Machine-learning estimates, not calculations

formula	theory	work of separation per unit area [J/m2]
ZnGa2O4(110) [Fd-3m] on a SnF3(110) [Fm-3m] substrate	ML-estimated r2SCAN+rVV10	1.29